Machine-learning estimates, not calculations

Formula; Functional; Remark; W_sep [J/m^2]
RuO2 (110)/YNiSb (110) interface; surrogate r2SCAN+rVV10; this method failed a lab check: work of separation; 2.83
ScGe (111)/LaSe (100) interface; surrogate r2SCAN+rVV10; -; 1.31
P63/mmc RhTe(10-10) on Cmcm NiB(010); surrogate r2SCAN+rVV10; -; 1.23
BaO2 (001)/Si3Ge (110) [diamond structure (100)] interface; surrogate r2SCAN+rVV10; -; 2.28
Lu2Sn2O7 (110)/BeTe (110) interface; surrogate r2SCAN+rVV10; -; 0.73
Ru2B3 (10-10)/ThSe (100) interface; surrogate r2SCAN+rVV10; -; 2.79
Mo2C (101)/PbS (111) interface; surrogate r2SCAN+rVV10; this method failed a lab check: work of separation; 2.19
Ir (111) on a Ta2Si (112) (CuAl2 type) substrate; surrogate r2SCAN+rVV10; this method has passed no lab check, and failed one on pairs that react; 5.09